Every entry in this file is a machine-learned estimate of what the listed functional would return, not a calculated or measured result. Some random noise has been added.

Based on ML-HSE, the association energy for neutral defects (isolated defects minus complex) for a Ru–Li defect pair (Ru_Ge–Li_i) in zinc-blende SiGe (an ordered alloy) is estimated at about 1.6 eV.
Entry for Ti-terminated Ti₃AlC₂ (0001) coated with Ni (111), with 3.1 manganese atoms per square nanometre at the boundary (remark: not checked against measurements): ML-r²SCAN relaxed separation work (lower of the values for leaving the impurity on the film or on the substrate) = 5.0 J m⁻².
The predicted relaxed work of separation for the Ir (111)-on-B-terminated TiB₂ (0001) interface carrying a sheet density of 9.0e14 nitrogen atoms per cm² (remark: this method has passed no lab check, and failed one on pairs that react), using ML-r2SCAN+rVV10, is 1.9 J m⁻².
Here the binding energy (positive if they attract) (between neutral defects) for the O vacancy paired with interstitial Co in cubic yttrium sesquioxide (Ia$\bar{3}$, no. 206) is given by ML-HSE as about 2.97 eV.
The ML-HSE result for the binding energy (positive if they attract) (between neutral defects) of the Se_S–Bi_W complex in 2H-WS2 is about 0.5 eV.
For the binding energy (positive if they attract) (between neutral defects) of the Li-La pair (Li_Si–La_Si) in Si, ML-HSE yields about 3.6 eV.
With exchange and correlation described by ML-r²SCAN, the relaxed work of adhesion for the Au (111)/OsO₂ (110) interface with an amount of titanium equivalent to 1/3 ML (remark: not checked against measurements) is 1.4 J m⁻².
Note on P on Ge's site next to Te on Ge's site in diamond-cubic Ge (Fd-3m): binding energy (positive if they attract) (between neutral defects) with ML-HSE is 0.52 eV.
